Surrogate-model predictions for known or invented materials:

Br1 Ga1 O4 S1 [P-1], (011) surface, from the bulk band edges by ML-r2SCAN => ionization potential (IP) 8.62 eV